Q: What does ML-r2SCAN meta-GGA give for LaZnCoP4 (space group R3m)?
A: The E-modulus is 116 GPa.

Task: estimate the ML-r2SCAN meta-GGA result for Sc3Ta3Al9AgPd6 (space group Amm2).
Answer: E-modulus 170 GPa

Q: What does ML-r2SCAN+U give for Sr5Rh2O8 (space group P-1)?
A: The E-modulus is 144 GPa.

Q: What does ML-r2SCAN meta-GGA give for RhAl5 (space group Cmcm)?
A: The E-modulus is 134 GPa.